# Predictions of a model fitted to DFT for known or invented materials (not calculations)

ML-r2SCAN+rVV10 with HSE06 band edges run on CdS (P63mc, hexagonal), Pd(Cd) center (remark: further charges may be stable) finished: ε(0/-1) − Ev = 1.68 eV
ML-r2SCAN with HSE06 band edges run on Sr2CaWO6 (P21/c, monoclinic), Li(Ca) center (remark: further charges may be stable) finished: ε(0/-1) − Ev = 1.20 eV
ML-r2SCAN+rVV10 with HSE06 band edges run on Ga2SeS4 (I4/m, tetragonal), V(Ga) center (remark: further charges may be stable) finished: ε(0/-1) − Ev = 0.51 eV
ML-r2SCAN with HSE06 band edges run on InGe2NbO8 (I-4m2, tetragonal), Ge(In) center (remark: further charges may be stable) finished: ε(0/-1) − Ev = 4.23 eV
ML-hybrid DFT (HSE06) run on Mg3ZnTe4 (P-43m, cubic), Cu(Mg) center (remark: further charges may be stable) finished: ε(0/-1) − Ev = 0.73 eV
ML-r2SCAN with HSE06 band edges run on Al2SiO5 (Pnma, orthorhombic), N(O) center (remark: further charges may be stable) finished: ε(0/-1) − Ev = 3.03 eV
ML-r2SCAN with HSE06 band edges run on Mg2InSbN4 (Pmn21), Si on Sb's site (remark: further charges may be stable) finished: ε(0/-1) − Ev = 1.07 eV
ML-hybrid DFT (HSE06) run on Rb2Mg6Si4O15 (P2/c), Rb on Mg's site (remark: further charges may be stable) finished: ε(0/-1) − Ev = 1.02 eV
ML-hybrid DFT (HSE06) run on HoTaO4 (C2/c, monoclinic), Mn(Ho) center (remark: further charges may be stable; 4f levels left out) finished: ε(0/-1) − Ev = 1.76 eV
ML-DD-RSH-CAM run on In2CS (R3c, rhombohedral), Mg(In) center (remark: further charges may be stable) finished: ε(0/-1) − Ev = 0.49 eV
ML-r2SCAN with HSE06 band edges run on Ra2Mg(BO3)2 (R-3m, rhombohedral), Mg(Ra) center (remark: further charges may be stable) finished: ε(0/-1) − Ev = 4.84 eV
ML-hybrid DFT (HSE06) run on NaMgF3 (Pm-3m), F vacancy (remark: further charges may be stable) finished: ε(0/-1) − Ev = 7.99 eV